Machine-learning estimates, not calculations

surrogate r²SCAN+rVV10 predicts that PdGa (110) (P2$_1$3)/AlAsO$_4$ (01$\bar{1}$2) (P3$_1$21) (remark: this method failed a lab check: work of separation) has a separation work of 1.43 J/m^2.

surrogate r²SCAN+rVV10 gives Ni (111) on top of VC (001) (remark: this method has passed no lab check, and failed one on pairs that react) an ideal work of separation (W$_{sep}$) of 3.45 J/m^2.

surrogate r²SCAN+rVV10 predicts that Mg (10$\bar{1}$0) (P6$_3$/mmc)/TaRu (101) (P4/mmm) has a separation work of 2.81 J/m^2.

surrogate r²SCAN+rVV10 gives ZrSi (010) (Cmcm)/RuO$_2$ (100) (P4$_2$/mnm) a separation work of 3.4 J/m^2.

surrogate r²SCAN+rVV10 predicts that Cu$_2$ZnGeSe$_4$ (001) (I$\bar{4}$2m)/NaH (100) (Fm$\bar{3}$m) has a separation work of 0.79 J/m^2.

surrogate r²SCAN+rVV10 gives Pt (100) (Fm$\bar{3}$m)/YNi$_2$ (100) (Fd$\bar{3}$m) a separation work of 4.53 J/m^2.

surrogate r²SCAN+rVV10 predicts that I-42d ZnSnP2(100) on I4/mmm Ba2SnO4(001) has a separation work of 0.68 J/m^2.

surrogate r²SCAN+rVV10 predicts that Al (111) (Fm$\bar{3}$m)/Ag$_2$BaS$_2$ (10$\bar{1}$1) (P$\bar{3}$m1) (remark: this method failed a lab check: work of separation) has a separation work of 0.85 J/m^2.

surrogate r²SCAN+rVV10 predicts that Fm-3m TbN(100) on R-3m NaErS2(10-14) has a separation work of 1.03 J/m^2.

surrogate r²SCAN+rVV10 predicts that SnS$_2$ (0001) (P$\bar{3}$m1)/ZnS (10$\bar{1}$0) (P6$_3$mc) has a separation work of 0.3 J/m^2.

surrogate r²SCAN+rVV10 gives I4/mcm Nb5Si3(100) on Pnma Ru4Si3(001) a separation work of 4.18 J/m^2.

surrogate r²SCAN+rVV10 gives TiIr$_3$ (110) (Pm$\bar{3}$m)/NbPd$_3$ (101) (I4/mmm) a separation work of 5.69 J/m^2.

surrogate r²SCAN+rVV10 gives RuSi (100) (P2$_1$3)/Bi$_4$Ge$_3$O$_{12}$ (100) (I$\bar{4}$3d) a separation work of 1.61 J/m^2.

surrogate r²SCAN+rVV10 predicts that Pm-3m HoTl(100) on Fm-3m Au(110) has a separation work of 3.54 J/m^2.

surrogate r²SCAN+rVV10 gives RbLaO$_2$ (0001) (R$\bar{3}$m)/SnSe$_2$ (0001) (P$\bar{3}$m1) a separation work of 0.37 J/m^2.

surrogate r²SCAN+rVV10 predicts that Pm-3m FeCo(110) on P6/mmm ThNi2(10-10) has a separation work of 3.81 J/m^2.

surrogate r²SCAN+rVV10 gives Gd$_2$BiO$_2$ (103) (I4/mmm)/NbIr (101) (P4/mmm) a separation work of 2.31 J/m^2.

surrogate r²SCAN+rVV10 predicts that Pm-3m KMgF3(110) on R-3m KLuS2(10-14) has a separation work of 0.74 J/m^2.

surrogate r²SCAN+rVV10 gives CrO$_2$ (100) (P4$_2$/mnm)/GeO$_2$ (01$\bar{1}$1) (P3$_1$21) (remark: this method failed a lab check: work of separation) a separation work of 1.88 J/m^2.

surrogate r²SCAN+rVV10 predicts that Te$_2$SO$_7$ (010) (Pmn2$_1$)/TiO$_2$ (100) (P4$_2$/mnm) has a separation work of 0.32 J/m^2.

surrogate r²SCAN+rVV10 predicts that R-3c LaCuO3(01-12) on Fm-3m CsF(100) (remark: this method failed a lab check: work of separation) has a separation work of 0.44 J/m^2.

surrogate r²SCAN+rVV10 predicts that ZrIr$_3$ (111) (Pm$\bar{3}$m)/Nb (110) (Im$\bar{3}$m) has a separation work of 5.14 J/m^2.

surrogate r²SCAN+rVV10 predicts that BaAg$_5$ (11$\bar{2}$1) (P6/mmm)/Ga$_2$O$_3$ (01$\bar{1}$2) (R$\bar{3}$c) (remark: this method failed a lab check: work of separation) has a separation work of 1.24 J/m^2.

surrogate r²SCAN+rVV10 gives P63/mmc Tb(10-11) on P6/mmm TiB2(0001) a separation work of 4.47 J/m^2.

surrogate r²SCAN+rVV10 gives ZrMo$_2$ (111) (Fd$\bar{3}$m)/IrGe$_4$ (0001) (P3$_1$21) a separation work of 4.33 J/m^2.

surrogate r²SCAN+rVV10 predicts that Co$_2$AlSi$_2$ (01$\bar{1}$1) (P$\bar{3}$m1)/CuGaSe$_2$ (110) (I$\bar{4}$2d) (remark: this method failed a lab check: work of separation) has a separation work of 1.13 J/m^2.

surrogate r²SCAN+rVV10 gives R-3m HgIn(01-12) on P-3m1 La2O3(01-11) (remark: this method failed a lab check: work of separation) a separation work of 0.7 J/m^2.

surrogate r²SCAN+rVV10 gives V (110) on top of MoO$_2$ ($\bar{1}$01) (remark: this method has passed no lab check, and failed one on pairs that react) an ideal work of separation (W$_{sep}$) of 4.62 J/m^2.

surrogate r²SCAN+rVV10 predicts that Ti$_3$SiC$_2$ (10$\bar{1}$2) (P6$_3$/mmc)/Cd (10$\bar{1}$0) (P6$_3$/mmc) has a separation work of 1.9 J/m^2.

surrogate r²SCAN+rVV10 predicts that Rh (001) on top of CaWO$_4$ (112) (remark: this method failed a lab check: a work of adhesion's change between two substrates) has an ideal work of separation (W$_{sep}$) of 1 J/m^2.

surrogate r²SCAN+rVV10 predicts that NbP (103) (I4$_1$md)/K (110) (Im$\bar{3}$m) has a separation work of 1.04 J/m^2.

surrogate r²SCAN+rVV10 predicts that P6/mmm HfB2(10-11) on I4/mmm MoSi2(110) has a separation work of 3.81 J/m^2.